crystal & symmetry & system & theory & remark & result \\
\hline
crystalline Rh3Pt on amorphous Al2O3 & - & - & ML-r²SCAN & a learned potential made the glass & W_sep (unrelaxed) 1.16 J/m² \\
Ni2TiO4 & Imma & - & ML-r2SCAN+rVV10 & - & isotopically pure average lattice thermal conductivity at room temperature (r2SCAN, BTE) 12.4 W m⁻¹ K⁻¹ \\
Hf4ZnGaC2 & P-6m2 & (10-12) surface & ML-r²SCAN & - & surface formation energy 2.03 J/m² \\
Sc5B5SbAsN8 & Cm & B_As + As_B antisite pair, charge: 0 & ML-r²SCAN & - & ΔE for site exchange of a nearby atom pair 3.69 eV \\
SrPt5Ag2 & Immm & neutral Sr vacancy, Sr-rich & ML-r²SCAN & - & E_f 4.62 eV \\
SrScSi4N7 & P6_3mc & (20-23) surface & ML-r²SCAN & - & surface formation energy 2.29 J/m² \\
FeAuHg & P4/nmm & (111) surface & ML-r²SCAN & - & work function 4.48 eV \\
P41Se24In20Te15 glass & - & - & ML-r2SCAN+rVV10 & a learned potential made the glass & ρ 4.62 g/cm^3 \\
interface between AuPb3 and CdZnTe2 (110) & - & - & ML-r2SCAN with HSE06 band edges & this method failed a lab check & n-type barrier height 0.71 eV \\
CaAg on InP(001) & - & - & ML-r2SCAN with HSE06 band edges & this method failed a lab check & n-type barrier height -0.07 eV \\
STiPb2O6 & R3 & - & ML-r2SCAN+U and HSE06 & - & high-frequency dielectric constant 4.86 \\
Te9H12Br6OMo & P-1 & - & ML-r2SCAN+rVV10 & - & CBM effective mass 1.64 m_0 \\
LiY2Ru2O9 & Fd-3m & - & ML-HSE & - & estimated E_gap 0.03 eV \\
CuAu (101) on a tetragonal zirconia-structured HfO2 (101) substrate & - & - & ML-r2SCAN+rVV10 & this method failed a lab check & reversible work per unit area to separate the interface into two free surfaces 0.84 J/m² \\
La2SnS5 & P2_1/c & - & ML-r²SCAN & - & bulk modulus B 58 GPa \\
Al0.46B0.29Si0.25O0.73N0.6 glass & - & - & ML-r2SCAN+rVV10 & a learned potential made the glass & ΔEf -2.07 eV/atom \\
KTlO & C2/m & (100) surface, from the bulk band edges & ML-r²SCAN & - & IP 3.78 eV \\
Cu2FeSiTe4 & I-42m & (001) surface, from the bulk band edges & ML-r²SCAN & - & IP 4.63 eV \\
interface of LaAlxSc1−xO3 (x = 0.25) with SrSnO3, strained to SrZr0.5Ti0.5O3 (001) & - & - & an ML model of a dielectric-dependent hybrid+SOC & this method failed a lab check & valence band offset ΔEv (positive if lower in SrSnO3) 0.70 eV \\
film of CoIn on a-HfO2 & - & - & ML-r²SCAN & a learned potential made the glass & W_sep (unrelaxed) 0.45 J/m² \\
rock-salt HoAs (100)/orthorhombic GeAsSe (001) stack & - & - & ML-r2SCAN+rVV10 & this method failed a lab check & work per unit area to separate the interface into two free surfaces 0.45 J/m² \\
AgInGeTe4 & P-4m2 & - & ML-r2SCAN+rVV10 & - & mh* 0.47 m_0 \\
1L-BiOCl/Ru (10-11) interface & - & - & ML-r2SCAN+rVV10 with HSE06 band edges & this method failed a lab check & n-type barrier height -0.31 eV \\
monolayer SnO on AuAl2(111) & - & - & ML-r2SCAN+rVV10 with HSE06 band edges & this method failed a lab check & n-type barrier height 1.62 eV \\